Estimates, from a fitted model

For each compound: ML-estimated bandgap [eV]; ML-estimated melting point [kelvins]; ML-estimated highest phonon frequency [cm⁻¹]
B0.85Al0.15N (space group F-43m) is 5.9 1960 1163
Cd0.2Ga0.92Sb0.8Te0.08 is 0.65 894 237
RuSe3 (space group P21/m) is 0.68 1175 298
Na2O19Ru4S4 is 1.9 991 1180
Li0.08Na0.92H2N (space group I-4) is 3.6 516 3151
Te0.5WSe1.5 (space group P-6m2) is 1.5 1573 305
Gd4Ti(TeO)4 is 0.19 1756 535
PtBr2 is 1.9 677 252
Dy2B2MoO9 is 3.4 1587 1322
Co3CsO7Si is 1.9 1562 941
Cs2NaGaBr6 is 3.8 768 226
NaCaP is 1.9 1478 262
Mg0.7Mn0.3SiN2 is 4.3 1928 984
Cs4K3Tm3Se8 is 2.7 1297 205
Sr2Zr0.1Ti0.9O4 is 3.5 2116 633
AgBiS0.45Se1.55 (space group Fm-3m) is 0.54 1019 226
BaIn0.2Ga1.8SiS6 is 3.6 1315 558
Cs1.95K0.05AgBiBr6 is 2.1 822 179
Cs2WO0.77Cl5.23 is 1.2 738 685
Cu2GeRb2S4 is 2.6 1150 405
Cu0.02Ag0.98CdAsS3 is 2.1 854 380
Mn0.1Zn0.9Te is 2.3 1328 212
Al0.95In1.05CuS3.5 is 2.1 1290 453
PrP2.98As0.02S9 is 2.8 950 612